Estimates, from a fitted model

# ML-estimated formation energy [eV/atom]; ML-estimated average atomic volume [Å^3]
AcH₂: -0.69 16.83
PbUO₄: -2.7 15.38
Sr₂U: 0.14 43.0
PuNb₁₁: -0.02 18.67
Th₂Bi₂O₇: -2.8 15.66
PuSb₄: -0.46 27.8
Ru₂PuO₆: -1.9 11.72
PaP₂: -1.2 19.31
C2/m ThSn2O6: -2.7 13.64
GaUCsP₂S₁₀: -0.9 26.9
AgCl7PuRb2: -1.9 29.7
PuGe₃: -0.48 19.02
PuS₂: -1.9 20.7
AlU₃ (I4/mcm, No. 140): -0.15 21.0
N₂PTh₂: -1.8 19.45
U₂.₁Ti₀.₉O₆: -3.6 12.94
PoS₂: -0.05 25.9
Pu₂Ho₂Sr₃O₁₀: -3.6 15.30
Pu₂Se₃: -1.9 25.0
U2AlNi2: -0.32 17.67
Yb₃U: -0.01 36.0
Cs₂K₃PoAu₃Br₁₈: -1.0 34.8
UCs₂S₃: -1.8 33.5
UNa₃N₃: -0.80 15.28
Ni₃Th: -0.40 15.46
Nd3U2Ti15: -0.02 20.1
ThO: -3.1 16.29
Mo₂U₃S₃O₂₄: -2.3 15.28
PuZn: -0.31 21.8
Cr₀.₈Th₀.₂Si₂: -0.33 13.83
U₁.₄Ti₁.₆O₆: -3.5 12.45